Rough figures, taken from calculations and perturbed at random

monoclinic HfO2 in P21/c, Cu_i defect and Ca on the Hf sublattice side by side by approximate HSE06 -> energy of the -1/-3 transition below the conduction band bottom 0.21 eV
wurtzite GaN, Li on Ga's site by approximate HSE06 -> 0/-1 thermodynamic level below the CBM 2.3 eV
4H-SiC in P63mc, complex formed by a P-for-Si substitution and a vanadium-for-Si substitution by approximate HSE06 -> E_c − ε(+/2+) 2.81 eV
InGaZnO4 in P2/m, Si on Ga's site next to a vacancy of Zn, an ordered alloy by approximate HSE06 (remark: the host may rearrange around Si_Ga–v_Zn(+2); a lower state of Si_Ga–v_Zn(+2) may be missing) -> transition level below conduction band (+2/-1) 2.14 eV
ZB GaAs, first-neighbour pair formed by a single Se atom replacing As and Sn occupying one Ga site by approximate HSE06 -> +2/0 transition level relative to the CBM (downward) -0.13 eV